Estimated by a model fitted to DFT

ZnTe (F-43m), mobile interstitial Zr in charge state 0, zinc-blende
functional: ML-estimated r2SCAN
migration barrier: 1.36 eV

SiC, mobile interstitial Ta, q = -1, 4H
functional: surrogate r2SCAN
rate-limiting migration barrier: 2.3 eV

ZrO2, interstitial Si atoms with charge +2, tetragonal
functional: ML-HSE06
migration energy: 1.76 eV

GaP (F-43m), migration of interstitial As, zinc-blende, charge 0
functional: ML-estimated r2SCAN
migration barrier: 0.54 eV